All results below come from a machine-learned surrogate that estimates what the named method would give; none is a calculation or measurement. Some random noise has been added.

Question: For lithium at an interstitial site in the interfacial region of HfIr3 (relaxed from COD 1522740)/Si(001) (remark: an idealized interface), what is the solute segregation energy (energy with the dopant at its preferred interface site less that with it in the semiconductor) in estimated DFT (r2SCAN)? Answer: about -0.73 eV.
With estimated DFT (r2SCAN), the dopant segregation energy for the ZrGe/Ge(111) heterointerface hosting zinc at a site normally held by Ge (remark: an idealized interface) is about -1.2 eV.
In the estimated DFT (r2SCAN) description of Ta2AlC on Si(001) with an extra tantalum atom between lattice sites at the interface (remark: an idealized interface), the interfacial segregation energy (energy at the preferred interface site, taking the semiconductor interior as zero) is -2.49 eV.
Estimated DFT (r2SCAN) predicts the segregation energy (energy change on moving the dopant from inside the semiconductor to its most stable interface site) for the carbon-on-Si substitution at the plane of contact between HfRh and Si(111) (remark: an idealized interface) to be about -0.7 eV.
The short answer is that the estimated DFT (r2SCAN) dopant segregation energy (best interface site relative to the semiconductor interior, negative if the interface is preferred) for the S_i defect located at the Si(110)/TaC boundary (remark: an idealized interface) is about -2.5 eV.
Evaluating the best-site segregation energy (interface minus semiconductor interior) for tin on the Si sublattice at the interface that Si(111) forms with TaN (remark: an idealized interface) with estimated DFT (r2SCAN) gives 0.0 eV.
In the estimated DFT (r2SCAN) description of zinc occupying one Si site in the interfacial region of a-Si0.7Ge0.3O2/Si(001) (remark: an idealized interface; a learned potential made the glass), the segregation energy (energy change on moving the dopant from inside the semiconductor to its most stable interface site) is 0.01 eV.
The estimated DFT (r2SCAN) prediction for the interfacial segregation energy of a substitutional nitrogen atom at the junction of PtGa2 (fluorite type) and Ge(111) (remark: an idealized interface) is -0.40 eV.
For a substitutional boron atom sitting between the Hf5Si3 film and the SiGe(110) surface (remark: an idealized interface), we find the estimated DFT (r2SCAN) dopant segregation energy to be -0.9 eV.
In the estimated DFT (r2SCAN) description of a single phosphorus atom replacing Si where Sb meets Si(110) (remark: an idealized interface), the dopant segregation energy is -0.3 eV.
With the estimated DFT (r2SCAN) functional, the segregation energy per atom (most stable interface position minus a position inside the semiconductor) for one zinc atom in an interstitial position at the Si(001) face beneath a layer of TiGa3 (remark: an idealized interface) works out to about -2.00 eV.
Applied to magnesium on a host lattice site at an interface site in the V3Si/SiGe(001) stack (remark: an idealized interface), estimated DFT (r2SCAN) gives the solute segregation energy (energy with the dopant at its preferred interface site less that with it in the semiconductor) as -2.05 eV.
The estimated DFT (r2SCAN) number for the minimum segregation energy (interface minus semiconductor interior, at the most favourable site) of the C_Si substitutional defect at the buried interface of Rh2Si-covered Si(110) (remark: an idealized interface) is about -0.46 eV.
For a system consisting of one chromium atom in an interstitial position at the plane of contact between Ca (fcc) and Si(110) (remark: an idealized interface), the estimated DFT (r2SCAN) segregation energy (negative when the best interface site is more stable than a site inside the semiconductor) is -1.30 eV.
[estimated DFT (r2SCAN)] The segregation energy (dopant energy at the best interface site minus that inside the semiconductor) for gallium on a host lattice site at the interface of Si(001) with an overlayer of a-SiO1.22N0.52 (remark: an idealized interface; a learned potential made the glass) is 0.3 eV.
What does estimated DFT (r2SCAN) give for the minimum segregation energy (interface minus semiconductor interior, at the most favourable site) of the oxygen interstitial at the interface of Si(110) with an overlayer of HfRh3 (relaxed from COD 1537856) (remark: an idealized interface)? -1.6 eV.
